Surrogate-model predictions

Crystal & Space group & System & Functional & Result \\
\hline
HfSiO4 & I41/amd & Al on Si's site next to Sc on Hf's site & surrogate HSE & association energy for neutral pair from neutral constituents (positive if bound) 0.47 eV \\
monoclinic ZrO$_2$ & P2$_1$/c & $\mathrm{Sr_{Zr}}$-$\mathrm{Ta_{Zr}}$ associate & ML-estimated HSE & association energy for $\mathrm{Sr_{Zr}}^{0}$ + $\mathrm{Ta_{Zr}}^{+1}$ -> ($\mathrm{Sr_{Zr}}$–$\mathrm{Ta_{Zr}}$)$^{+1}$ (positive if bound) 0.13 eV \\
InP & - & $\mathrm{S_{P}}$-$\mathrm{Cr_{i}}$ associate & ML-predicted HSE & association energy for $\mathrm{S_{P}}^{+1}$ + $\mathrm{Cr_{i}}^{+2}$ -> ($\mathrm{S_{P}}$–$\mathrm{Cr_{i}}$)$^{+3}$ (positive if bound) -0.78 eV \\
monoclinic HfO2 & P21/c & interstitial Be next to interstitial Li & surrogate HSE & association energy for Fermi level at the conduction band minimum (positive if bound) 0.45 eV \\
hexagonal BN & - & $\mathrm{Cl_{N}}$-$\mathrm{Fe_{B}}$ associate & estimated HSE & association energy for Fermi level at the conduction band minimum (positive if bound) 1.5 eV \\
wurtzite AlN & P63mc & Sn on Al's site next to a vacancy of Al & ML-estimated HSE & association energy for $\mathrm{Sn_{Al}}^{+1}$ + $\mathrm{V_{Al}}^{-2}$ -> ($\mathrm{Sn_{Al}}$–$\mathrm{V_{Al}}$)$^{-1}$ (positive if bound) 1.41 eV \\
GaN & - & $\mathrm{Li_{Ga}}$-$\mathrm{K_{i}}$ associate & ML-predicted HSE & association energy for $\mathrm{Li_{Ga}}^{0}$ + $\mathrm{K_{i}}^{+1}$ -> ($\mathrm{Li_{Ga}}$–$\mathrm{K_{i}}$)$^{+1}$ (positive if bound) 0.8 eV \\
4H-SiC & - & $\mathrm{Pd_{C}}$-$\mathrm{C_{i}}$ associate & ML-predicted HSE & association energy for $\mathrm{Pd_{C}}^{0}$ + $\mathrm{C_{i}}^{+1}$ -> ($\mathrm{Pd_{C}}$–$\mathrm{C_{i}}$)$^{+1}$ (positive if bound) 2.34 eV \\